We used a machine-learned model to estimate what the named method would give for every value below; these are not calculations or measurements. Some random noise has been added.

The binding energy (separated minus paired, all defects neutral) for a defect pair in silicon with substitutional Bi next to Hf at an interstitial site, according to ML-predicted HSE06, is about 0.1 eV.
Entry for the Sn-on-B substitution adjacent to As substituting for N in cubic BN: ML-predicted HSE06 pair binding energy (neutral charge states, negative if unbound) = -1.02 eV.
In the ML-predicted r2SCAN+rVV10 description of Al-ended V2AlC(0001) (211 MAX structure) covered first with F at an areal density of 4.6 nm^-2 and then with In(101) (remark: this method has passed no lab check, and failed one on pairs that react), the relaxed separation work is 1.23 J/m2.
ML-predicted HSE06 puts the association energy (energy released on pairing, with all species neutral) for S substituting for O and Cl substituting for O side by side in hafnon, HfSiO4 at about 0.3 eV.
The entry for Be on the Si sublattice immediately neighbouring a single Au interstitial in SiGe, ordered as zinc blende (the real alloy is random) records the ML-predicted HSE06 complex binding energy (sum of the two neutral formation energies minus that of the neutral pair) as 1.6 eV.
The relaxed separation energy per unit area for the TiAl(101)/polar orthorhombic hafnia-type HfO2(210) interface with N at 12.3 atoms per nm² (remark: not checked against measurements), according to ML-predicted r2SCAN, is 1.08 J/m².
Within the ML-predicted r2SCAN approximation, the segregation energy (best interface site versus semiconductor bulk, negative values favour pile-up) for RhGe on Si(001) with the Sn-on-Si substitution at the interface (remark: an idealized interface) takes the value -0.1 eV.
At the ML-predicted HSE06 level, the binding energy (neutral pair relative to its separate neutral parts, positive if bound) for the nearest-neighbour configuration of the Ge monovacancy and Fe substituting for Ge in SiGe, ordered as zinc blende (the real alloy is random) is 0.0 eV.
Going by ML-predicted HSE06, the pair dissociation energy (energy needed to split the neutral pair into isolated neutral defects) for a pair of adjacent defects in Si comprising S on the Si sublattice and a single As atom replacing Si should be 1.4 eV.
Modelling one F atom in place of a host O atom next to one Te atom in place of a host O atom in La2O3 (P-3m1) with ML-predicted HSE06, one finds that the neutral-pair binding energy is about -0.2 eV.
In the case of Bi(0001) in contact with MgB-ended aluminium diboride-type MgB2(10-14) across an interface containing 4.9e14 atoms/cm² of B (remark: this method has passed no lab check, and failed one on pairs that react), the work of separation after relaxation from ML-predicted r2SCAN+rVV10 is 0.8 J/m2.
Based on ML-predicted HSE06, the defect-pair binding energy (all species neutral, positive for attraction) for substitutional Cr on the Zr site next to substitutional Sb on the Hf site in HfZrO4 is estimated at 4.2 eV.
The predicted neutral-state binding energy for an interstitial Hf atom with substitutional vanadium on the Ca site as its nearest neighbour in fluorite CaF2, using ML-predicted HSE06, is about 2.3 eV.
The entry for one B atom in place of a host Ge atom at an interface site in the Mo2B/Ge(111) stack (remark: an idealized interface) records the ML-predicted r2SCAN segregation energy per atom (most stable interface position minus a position inside the semiconductor) as about -1.46 eV.
The relaxed work of adhesion obtained with ML-predicted r2SCAN+rVV10 for Sb(0001)/TaSi2(10-11) (C40 structure) with O impurities at 3.4e14 cm⁻² between film and substrate (remark: this method has passed no lab check, and failed one on pairs that react) is 0.87 J/m².
